NiTcO3 in R-3 by ML-r²SCAN, quasi-harmonic to first order → α$_V$/3 at room temperature (r2SCAN) 6.2 ×10⁻⁶ K⁻¹
monoclinic Eu$_2$UO$_5$ (100) surface in No. 15 by ML-DFT (r2SCAN) → surface energy 0.85 J/m2
orthorhombic Te$_5$H$_3$ClCuN$_2$O$_2$ in No. 57 by ML-r²SCAN+rVV10 → hole effective mass m$_h$* 1.61 m0
orthorhombic CsNbBAsO$_6$ in No. 33, As$_{Cs}$, in the growth that favours it most by ML-r²SCAN with HSE06 band edges (remark: further charges may be stable) → formation energy ΔE$_f$ with the Fermi level at the center of the bandgap 1.24 eV
rhombohedral YBi$_4$Te$_2$ in No. 166, V$_{Y}$[0], Y-rich by ML-r²SCAN+rVV10 → formation enthalpy 3.63 eV
Sr0.5Pb0.5Hf0.25Sn0.75O3/LaScO3 on SrZr0.75Sn0.25O3(001) by an ML model of a dielectric-dependent hybrid + spin-orbit coupling (remark: this method failed a lab check) → CBO (LaScO$_3$ relative to Sr$_{0.5}$Pb$_{0.5}$Hf$_{0.25}$Sn$_{0.75}$O$_3$) 1.43 eV
FeZr2Te4 in C2/m, (20-1) surface by an ML model of the study of adsorption in HSE06+D4 (starting from r²SCAN+rVV10's structures) → O* adsorption energy ΔE$_{ads}$ (hybrid DFT, HSE06+D4) -0.12 eV
orthorhombic Ba$_9$Sc$_3$Cu$_2$Ir in No. 65 by ML-r²SCAN+rVV10 → bulk modulus 14.5 GPa